Estimated by a model fitted to DFT

According to ML-predicted r²SCAN+rVV10, Ca(111) deposited on ScAlN2(100) [wurtzite (11-20)] (remark: this method failed a lab check: work of separation) has a work of separation of 1.7 J m-2.
At the ML-predicted r²SCAN+rVV10 level, Fm-3m Pt(111) on P4/nmm BaHBr(001) (remark: this method failed a lab check: work of separation) shows a work of separation of 0.8 J m-2.
According to ML-predicted r²SCAN+rVV10, InGaSb2(100) [zincblende (110)] deposited on Ca4Bi2O(001) has a work of separation of 0.5 J m-2.
At the ML-predicted r²SCAN+rVV10 level, P6/mmm YCo5(0001) on C2/m TiO(20-1) shows a work of separation of 3.2 J m-2.
According to ML-predicted r²SCAN+rVV10, LaPd3(111) deposited on HfB2(0001) has a work of separation of 4 J m-2.
At the ML-predicted r²SCAN+rVV10 level, Ti3Ge(110) deposited on PtCoO2(0001) shows a work of separation of 6.4 J m-2.
According to ML-predicted r²SCAN+rVV10, Os(10-10) deposited on Bi2Ru2O7(100) has a work of separation of 2.4 J m-2.
At the ML-predicted r²SCAN+rVV10 level, fcc Co(100) deposited on Cu3VSe4(100) (remark: this method failed a lab check: work of separation) shows a work of separation of 1.4 J m-2.
According to ML-predicted r²SCAN+rVV10, Zr(0001)/wurtzite-type GaN(10−10) (remark: this method failed its lab check) has a work of separation of 3.1 J m-2.
According to ML-predicted r²SCAN+rVV10, KH(100) deposited on CdBr2(0001) [4H polytype] has a work of separation of 0.2 J m-2.
At the ML-predicted r²SCAN+rVV10 level, I4/mcm W5Si3(110) on P-6m2 MoP(10-10) shows a work of separation of 3.4 J m-2.
According to ML-predicted r²SCAN+rVV10, Imma BaAg2(011) on Pmn21 WTe2(001) has a work of separation of 0.8 J m-2.